Rough figures, taken from calculations and perturbed at random

According to approximate HSE06, a nearest-neighbor pair of sulfur in place of one oxygen atom and indium in place of one hafnium atom in monoclinic HfO2 (space group P21/c) (remark: In_Hf–S_O(+5) can rearrange into a lower defect; In_Hf–S_O(+5) may not be converged; the host may rearrange around S_O(+6); S_O(+6) may not be converged; a level of In_Hf–S_O may be missing) has a binding energy (positive if they attract) (In_Hf(-1) + S_O(+6) → In_Hf–S_O(+5)) of 2.2 eV.